{"compound": "La8Mg2Sn2BPt12", "space_group": "#25", "method": "ML-r2SCAN", "v_t [km/s]": 1.61}